{"formula": "BiInPo", "sg": "Pnma", "xc": "ML-r²SCAN and r²SCAN+rVV10", "electronic permittivity": 18.7}
{"formula": "Na2O", "sg": "Pnma", "xc": "ML-HSE06 hybrid DFT", "electronic permittivity": 2.80}